Approximate values from a learned model.

MnSe2 (Pa-3), (110) slab, from the bulk band edges by ML-HSE06 hybrid DFT -> electron affinity 4.04 eV
Ti3VTe6 (Aem2) by ML-r²SCAN+rVV10 -> permittivity at 633 nm (ε1) 7.5